Rough figures, taken from calculations and perturbed at random.

For a Σ9(221) Mo grain boundary with the atom at the expanded site removed, the segregation energy per defect expected from approximate HSE06 (Ansatz, on a learned potential's structure, mesh ang: 24) is about -0.62 eV.
Based on approximate HSE06 + SOC, the shift of the electron barrier for sample 1 of the interface between amorphous Ti0.62(Si,Ge)0.38 and the underlying Si0.5Ge0.5 with Ga-for-Ge substitution in the film (site 10, adjacent to 8 Ti and 1 Si) is estimated at 0.0 eV.
Evaluating the binding energy (positive if they attract) (Li_Al(-2) + H_i(-1) → Li_Al–H_i(-3)) for Li on Al's site next to interstitial H in wurtzite AlN (P63mc) with approximate hybrid DFT (HSE06) gives -0.60 eV.
Method: approximate r2SCAN+rVV10 with HSE06 band edges; property: valence offset (film less substrate); structure: the tetragonal InGaSb2(100) [zincblende (110)]/orthorhombic LaYO3(001) heterointerface; value: about 3.11 eV.
Based on approximate r2SCAN+rVV10, the work of separation for cubic Ca3BiN(110) with a cubic AlSb(110) overlayer is estimated at 0.37 J/m².
Going by approximate r2SCAN+rVV10, the work of separation for P-3m1 BaMg2P2(10-11) on Fm-3m GeTe(100) should be 0.69 J/m².
The upper bound on the migration barrier (in all three dimensions) for K diffusing interstitially in trigonal SiO2 (P3_221, α-quartz, 1+ charge state), according to approximate DFT (r2SCAN), is about 0.9 eV.
At the approximate hybrid DFT (HSE06) level, the binding energy (positive if they attract) (between neutral defects) for N on Ge's site next to N on Ge's site in diamond-cubic Ge (Fd-3m) is about 2.2 eV.
Next is a Zr_Sc-Vac_O pair in cubic Sc2O3, where approximate hybrid DFT (HSE06) puts the binding energy (positive if they attract) (Zr_Sc(+1) + v_O(+2) → Zr_Sc–v_O(+3)) at -0.63 eV.
[approximate DFT (r2SCAN)] The migration barrier (in all three dimensions) for Hf migration by the interstitial mechanism in AlAs (F-43m, zinc-blende, charge +1, unpaired electrons: 3) (remark: If the spin changes on the way, to 1 unpaired electrons, the barrier in r2SCAN could be as low as 1.39 eV) is 2.02 eV.
Within the approximate hybrid DFT (HSE06) approximation, the transition level below conduction band (0/-2) for Ca on Y's site next to Ge on Y's site in cubic Y2O3 (Ia-3) takes the value 1.7 eV.
For the migration barrier (within the (0 0 1) plane) for vacancy-mediated Sc diffusion on the Zn sublattice in ZnO (1- charge state), the approximate hybrid DFT (HSE06) value is 1.6 eV.
Evaluating the binding energy (positive if they attract) (In_Ga(0) + Mg_Ga(0) → In_Ga–Mg_Ga(0)) for In on Ga's site next to Mg on Ga's site in wurtzite GaN (P63mc) (remark: a level of In_Ga–Mg_Ga(0) may be missing) with approximate hybrid DFT (HSE06) gives -0.55 eV.
According to approximate HSE06 + SOC, the electron barrier from the first layer into the second for the AlN–Ga0.625Al0.375N heterointerface grown on AlN(0001) equals about -1.0 eV.
